Predictions of a model fitted to DFT for possibly hypothetical materials:

ML-r²SCAN+rVV10 run on hexagonal LaSi2 (P6/mmm, No. 191), (21-31) face finished: surface formation energy = 0.9 J m⁻²
ML-r²SCAN run on hexagonal NdPdPb (P63mc, No. 186) finished: bulk modulus K = 79 GPa
ML-r²SCAN run on monoclinic Ca2Pd2GaIn3 (Cm, No. 8) finished: unscreened plasma frequency = 4.7 eV
ML-r²SCAN run on trigonal KZnGaF6 (P312, No. 149) finished: G-modulus = 18 GPa
ML-RPBE run on BaTi4VC4Ru2 (Pmma), (012) surface finished: N adsorption energy (RPBE) = -1.5 eV
ML-HSE06 run on LaMg5Sb9Te9S11 (Cm) finished: predicted electronic band gap = 1.3 eV
ML-HSE06+SOC run on InGaAs (In fraction 0.5)–AlGaAs (Al fraction 0.9375) heterointerface grown on GaAs(001) (remark: this method failed a lab check) finished: barrier height for electrons going from In0.5Ga0.5As to Al0.9375Ga0.0625As = 0.5 eV
ML-r²SCAN run on Nb-Ta-O glass (cation ratio Nb:Ta = 91:9) (remark: a learned potential made the glass) finished: εs = 24
ML-HSE06 run on MgTi2O2(PO4)2 (P21/c), N on O's site (remark: further charges may be stable) finished: (+/0) donor level above the valence band = 1.5 eV
an ML model of a dielectric-dependent hybrid+SOC run on NaTaO3–NaTa0.5Sb0.5O3 heterointerface grown on KNbO3(001) (remark: this method failed a lab check) finished: barrier height for electrons going from NaTaO3 to NaTa0.5Sb0.5O3 = 0.4 eV
ML-r²SCAN run on tetragonal YHfPd (P4/nmm, No. 129) finished: unscreened plasma frequency = 3.5 eV
ML-r²SCAN on a learned potential's paths run on hexagonal WC (P-6m2, No. 187), C diffusion via vacancies, path: the easiest finished: migration energy barrier = 3.8 eV